Machine-learning estimates, not calculations

## β-Ga2O3, As on the Ga site next to Y at a Ga site
ML-estimated HSE06 results
remark: shallow levels aren't counted
+2/0 level relative to the VBM: 2.88 eV

## monoclinic HfO2, first-neighbour pair formed by Si at a site normally held by Hf and Be on the Hf sublattice
ML-estimated HSE06 results
energy lowering upon pairing, Be_Hf(-2) + Si_Hf(0) → Be_Hf–Si_Hf(-2): 0.83 eV

## Al2O3, vacancy-assisted Cl on O sites (with V_O) in the -1 charge state, corundum
estimated HSE06 results
migration barrier: 5.31 eV

## SiC in F-43m, vacancy-mediated Lu_C (V_C partner) in charge state +1, 3C
estimated HSE06 results
migration barrier: 5.96 eV

## 2H-WSe2 in P63/mmc, Ga on W's site next to interstitial N
surrogate HSE06 results
remark: shallow levels aren't counted
ε(0/-1) above the valence band maximum: 0.34 eV

## monoclinic ZrO2, Cl-on-O substitution adjacent to the Zr_i defect
surrogate HSE06 results
binding energy of the pair in charge state 0: 0.61 eV

## hexagonal GaN, Hf_Ga-W_Ga pair
ML-HSE06 results
Fermi-level-dependent binding energy at the valence band's top: -1.34 eV

## zinc-blende ZnS, nearest-neighbor pair of a Co atom at an interstitial site and La in place of one Zn atom
estimated HSE06 results
energy gain upon La_Zn(+1) + Co_i(-1) → La_Zn–Co_i(0): 0.73 eV